Q: What does ML-r2SCAN+rVV10 give for a film of Li2PdO2(001) (Immm) on TiSi2(010) (Cmcm), coincidence cell 2?
A: The shortest interatomic distance across the interface is 1.92 angstrom.

Task: estimate the ML-r2SCAN+rVV10 result for Pm-3m ScPd3(110) on P42/mnm MgF2(110).
Answer: shortest interatomic distance across the interface 2.14 angstrom

Task: estimate the ML-r2SCAN+rVV10 result for a film of CdF2(111) (Fm-3m) on MoS2(0001) (R3m).
Answer: shortest interatomic distance across the interface 2.93 angstrom

Task: estimate the ML-r2SCAN+rVV10 result for a film of Ta(111) (Im-3m) on LaPt2(110) (Fd-3m).
Answer: shortest interatomic distance across the interface 2.53 angstrom

Task: estimate the ML-r2SCAN+rVV10 result for R-3m NiBr2(0001) on Pm-3m BaSnO3(100), fit 3.
Answer: shortest interatomic distance across the interface 3.16 angstrom

Task: estimate the ML-r2SCAN+rVV10 result for a film of Pt3Te4(0001) (R-3m) on InS(101) (Pnnm).
Answer: shortest interatomic distance across the interface 3.05 angstrom

Q: What does ML-r2SCAN+rVV10 give for P63/mmc CuS(0001) on Fm-3m SrTe(100)?
A: The shortest interatomic distance across the interface is 2.70 angstrom.

Q: What does ML-r2SCAN+rVV10 give for I4/mcm Mo5Ge3(100) on P42/mnm IrO2(100)?
A: The shortest interatomic distance across the interface is 1.94 angstrom.

Q: What does ML-r2SCAN+rVV10 give for Im-3m Fe(110) on Fm-3m Rb2S(110), fit 3?
A: The shortest interatomic distance across the interface is 2.37 angstrom.

Q: What does ML-r2SCAN+rVV10 give for a film of Cs2PtCl6(110) (Fm-3m) on BaWO4(001) (I4_1/a)?
A: The shortest interatomic distance across the interface is 2.93 angstrom.

Task: estimate the ML-r2SCAN+rVV10 result for a film of GeS(001) (Pnma) on CaF2(111) (Fm-3m).
Answer: shortest interatomic distance across the interface 2.88 angstrom

Q: What does ML-r2SCAN+rVV10 give for Fm-3m MgS(100) on Cmcm AgCuS(100)?
A: The shortest interatomic distance across the interface is 2.36 angstrom.

Q: What does ML-r2SCAN+rVV10 give for a film of YF3(101) (Pnma) on Ca4P2O(001) (I4/mmm)?
A: The shortest interatomic distance across the interface is 2.24 angstrom.

Task: estimate the ML-r2SCAN+rVV10 result for P63mc ZnO(0001)A on Fm-3m MgO(100).
Answer: shortest interatomic distance across the interface 2.01 angstrom

Q: What does ML-r2SCAN+rVV10 give for a film of MoS2(0001) (R3m) on As2SO6(001) (P2_12_12)?
A: The shortest interatomic distance across the interface is 3.11 angstrom.

Task: estimate the ML-r2SCAN+rVV10 result for Cmce FeSi2(110) on Fd-3m Ge(111).
Answer: shortest interatomic distance across the interface 2.33 angstrom

Q: What does ML-r2SCAN+rVV10 give for P21/c SrBiO3(011) on C2/m NbSb2(20-1)?
A: The shortest interatomic distance across the interface is 1.86 angstrom.

Task: estimate the ML-r2SCAN+rVV10 result for a film of CaF2(110) (Fm-3m) on HfZrO4(101) (P-1) [baddeleyite (-101)].
Answer: shortest interatomic distance across the interface 2.10 angstrom

Q: What does ML-r2SCAN+rVV10 give for Pnma PdSi(111) on I4/mmm BaO2(001)?
A: The shortest interatomic distance across the interface is 1.58 angstrom.

Task: estimate the ML-r2SCAN+rVV10 result for a film of Pb2ZrTiO6(100) (I4mm) [perovskite (110)] on Nb3Pt(100) (Pm-3n).
Answer: shortest interatomic distance across the interface 2.00 angstrom

Q: What does ML-r2SCAN+rVV10 give for a film of NbIr3(110) (Pm-3m) on CdS(10-10) (P6_3mc)?
A: The shortest interatomic distance across the interface is 2.33 angstrom.

Q: What does ML-r2SCAN+rVV10 give for a film of LaInO3(100) (Pnma) on MgGeN2(010) (Pna2_1)?
A: The shortest interatomic distance across the interface is 1.81 angstrom.

Q: What does ML-r2SCAN+rVV10 give for P2/c InNbO4(110) on Pm-3m RbCaF3(110)?
A: The shortest interatomic distance across the interface is 1.99 angstrom.

Q: What does ML-r2SCAN+rVV10 give for P63/mmc Sr(0001) on Fm-3m CsBr(100)?
A: The shortest interatomic distance across the interface is 3.29 angstrom.

Task: estimate the ML-r2SCAN+rVV10 result for a film of BaSiO3(001) (P2_12_12_1) on CaZrO3(010) (Pnma).
Answer: shortest interatomic distance across the interface 2.19 angstrom

Q: What does ML-r2SCAN+rVV10 give for a film of Ba3MgNb2O9(11-20) (P-3m1) on C(0001) (P6_3/mmc)?
A: The shortest interatomic distance across the interface is 2.90 angstrom.

Task: estimate the ML-r2SCAN+rVV10 result for a film of PbS(100) (Fm-3m) on ZnWO4(010) (P2/c).
Answer: shortest interatomic distance across the interface 2.67 angstrom

Q: What does ML-r2SCAN+rVV10 give for Fm-3m InTe(111) on P4/mbm V3B2(110), fit 4?
A: The shortest interatomic distance across the interface is 2.52 angstrom.

Q: What does ML-r2SCAN+rVV10 give for a film of LaMg(110) (Pm-3m) on MgS(110) (F-43m)?
A: The shortest interatomic distance across the interface is 2.74 angstrom.

Q: What does ML-r2SCAN+rVV10 give for a film of CaMg2Bi2(0001) (P-3m1) on Ag2O(110) (Pn-3m)?
A: The shortest interatomic distance across the interface is 1.89 angstrom.

Q: What does ML-r2SCAN+rVV10 give for Pbcm CaNb2O4(010) on P63/mmc AlTi4N3(0001)?
A: The shortest interatomic distance across the interface is 2.94 angstrom.

Q: What does ML-r2SCAN+rVV10 give for Pa-3 RuTe2(100) on P-3m1 HfS2(0001)?
A: The shortest interatomic distance across the interface is 3.19 angstrom.